Estimates, from a fitted model

# ML-estimated stiffness coefficient C11 [GPa]; ML-estimated formation energy [eV/at.]
Ni$_{3.04}$Al$_{0.88}$Ta$_{0.076}$F$_{0.004}$ = 236, -0.40
Al$_{3}$Cd$_{3}$P$_{5}$ = 114, -0.47
Mo$_{5}$PC$_{2}$ = 473, -0.29
TeSi$_{2}$ = 78, -0.09
EuBrS = 71, -2.1
Mg$_{2}$C = 273, -0.06
Ga$_{0.77}$Sc$_{0.23}$N = 300, -1.0
Dy$_{2}$Al$_{4}$Ge$_{2}$Ru = 171, -0.74
CrYAu = 147, -0.44
SbSe = 77, -0.23
Cs3P = 21.4, -0.39
In0.76Al0.24PS4 = 38.3, -0.56
Fe5Ga3 = 212, -0.15
Tm$_{2}$Ce$_{2}$O$_{7}$ = 325, -3.9
Fe0.98Mg0.02CO3 (R-3c) = 227, -1.6